ML estimates for known or invented materials (not first-principles results)

interface between Cd(0001) and IrO2(101) (rutile structure) | ML-r2SCAN+rVV10 (remark: this method failed a lab check) | work of separation W_sep: 1.7 J m-2
interface between Au(111) and SrMoO4(112) (scheelite structure) | ML-r2SCAN+rVV10 (remark: this method failed a lab check) | work of separation W_sep: 0.5 J m-2
K(110) on AlF3(10−10) (rhombohedral trifluoride structure) | ML-r2SCAN+rVV10 (remark: this method failed a lab check) | work of separation W_sep: 0.6 J m-2
interface between Ru(0001) and LaGaO3(120) (orthorhombic perovskite structure) | ML-r2SCAN+rVV10 (remark: this method failed a lab check) | work of separation W_sep: 1.7 J m-2
interface between Ti(0001) and Li2CO3(001) (zabuyelite structure) | ML-r2SCAN+rVV10 (remark: this method failed a lab check) | work of separation W_sep: 1.1 J m-2
interface between La(111) and LaAlO3(10−10) (rhombohedral perovskite structure) | ML-r2SCAN+rVV10 (remark: this method failed a lab check) | work of separation W_sep: 1.6 J m-2
interface between Sn(100) and NaTaO3(001) (orthorhombic perovskite structure) | ML-r2SCAN+rVV10 (remark: this method failed a lab check) | work of separation W_sep: 0.5 J m-2
interface between CuAu(101) and C-terminated Ti3AlC(111) (antiperovskite structure) | ML-r2SCAN+rVV10 (remark: this method failed a lab check) | work of separation W_sep: 3.2 J m-2
interface between K(110) and CoSi(001) (FeSi structure) | ML-r2SCAN+rVV10 (remark: this method failed a lab check) | work of separation W_sep: 1.2 J m-2
interface between Pt(111) and YB6(111) (calcium hexaboride structure) | ML-r2SCAN+rVV10 (remark: this method failed a lab check) | work of separation W_sep: 3.4 J m-2
interface between Ru(0001) and Ti-terminated Ti2GaC(0001) (211 MAX structure) | ML-r2SCAN+rVV10 (remark: this method failed a lab check) | work of separation W_sep: 5.8 J m-2
interface between Cd(0001) and Ta3N5(011) (pseudobrookite structure) | ML-r2SCAN+rVV10 (remark: this method failed a lab check) | work of separation W_sep: 0.7 J m-2
Mo(110) on NiGe(011) (MnP structure) | ML-r2SCAN+rVV10 (remark: this method failed a lab check) | work of separation W_sep: 3.5 J m-2
AgMg(110) on AlF3(01−12) (rhombohedral trifluoride structure) | ML-r2SCAN+rVV10 (remark: this method failed a lab check) | work of separation W_sep: 0.7 J m-2
interface between Ni(111) and LaScO3(100) (orthorhombic perovskite structure) | ML-r2SCAN+rVV10 (remark: this method failed a lab check) | work of separation W_sep: 1.6 J m-2
interface between Ni(111) and NbB(010) (CrB structure) | ML-r2SCAN+rVV10 (remark: this method failed a lab check) | work of separation W_sep: 4.7 J m-2
interface between Be(0001) and NbC(001) (rock salt structure) | ML-r2SCAN+rVV10 (remark: this method failed a lab check) | work of separation W_sep: 2.1 J m-2
interface between CuAu(101) and IrSi(010) (MnP structure) | ML-r2SCAN+rVV10 (remark: this method failed a lab check) | work of separation W_sep: 2.9 J m-2
interface between Rh(111) and YVO4(100) (zircon structure) | ML-r2SCAN+rVV10 (remark: this method failed a lab check) | work of separation W_sep: 1.0 J m-2
interface between CuPd(110) and Nb2O5(100) (B-type pentoxide structure) | ML-r2SCAN+rVV10 (remark: this method failed a lab check) | work of separation W_sep: 1.1 J m-2
In(101) on Si-ended La2SiO5(010) (X1 oxyorthosilicate structure) | ML-r2SCAN+rVV10 (remark: this method failed a lab check) | work of separation W_sep: 0.6 J m-2
interface between Ag(001) and NaF(001) (rock salt structure) | ML-r2SCAN+rVV10 (remark: this method failed a lab check) | work of separation W_sep: 0.4 J m-2
interface between Al(001) and Sr-terminated SrVO3(001) (cubic perovskite structure) | ML-r2SCAN+rVV10 (remark: this method failed a lab check) | work of separation W_sep: 1.1 J m-2
NiAl(110) on RhSi(001) (FeSi structure) | ML-r2SCAN+rVV10 (remark: this method failed a lab check) | work of separation W_sep: 2.9 J m-2
Cr(110) on B-ended W2B(001) (CuAl2 structure) | ML-r2SCAN+rVV10 (remark: this method failed a lab check) | work of separation W_sep: 4.9 J m-2
interface between TiN(001) and N-terminated MoN(11−20) (δ-MoN structure) | ML-r2SCAN+rVV10 (remark: this method failed a lab check) | work of separation W_sep: 1.5 J m-2
interface between Mo(110) and BaO-terminated BaZrO3(001) (cubic perovskite structure) | ML-r2SCAN+rVV10 (remark: this method failed a lab check) | work of separation W_sep: 0.9 J m-2
Ag(111) on YTaO4(010) (M′-fergusonite structure) | ML-r2SCAN+rVV10 (remark: this method failed a lab check) | work of separation W_sep: 0.5 J m-2
interface between Pb(001) and MgO(001) (rock salt structure) | ML-r2SCAN+rVV10 (remark: this method failed a lab check) | work of separation W_sep: 0.4 J m-2
Nb(110) on Ga2O3(010) (β-gallia structure) | ML-r2SCAN+rVV10 (remark: this method failed a lab check) | work of separation W_sep: 3.3 J m-2
Ir(001) on TaB(111) (CrB structure) | ML-r2SCAN+rVV10 (remark: this method failed a lab check) | work of separation W_sep: 5.8 J m-2
Cr(110) on HfC(001) (rock salt structure) | ML-r2SCAN+rVV10 (remark: this method failed a lab check) | work of separation W_sep: 3.0 J m-2